Estimates, from a fitted model

Columns: ML-estimated photoelectric work function [electron-volts]; ML-estimated Debye characteristic temperature [kelvin]; ML-estimated bulk modulus [GPa]; ML-estimated average atomic volume [Å³]
CH5As2SnBr3, 4.76, 150, 11.1, 19.7
La0.17Li0.83B6, 3.46, 1063, 160, 8.5
As2Te2S [R-3m], 5.08, 208, 40.8, 26
GaGeS, 5.11, 264, 36.9, 22
Ba0.08Sr0.92TiO3, 4.34, 504, 167, 12.0
V0.25Ta0.75, 4.20, 252, 186, 17.2
GeO, 5.52, 380, 39.6, 15.0
GeB6, 5.12, 628, 126, 10.0
Bi1.9Sb0.1Te1.85O1.15, 4.75, 157, 46.9, 27
SnLiCl3, 4.83, 179, 16.9, 25
Cu2NCl, 5.06, 217, 46.5, 16.1
BiNdSBr4, 4.94, 151, 25.2, 30
Ta2GeTe4, 4.47, 182, 50, 26
Mn2Si0.95Sn0.05S4, 5.03, 335, 58, 20
BaAsTe3, 4.44, 160, 24.4, 34
BiTcF, 4.41, 206, 84, 18.9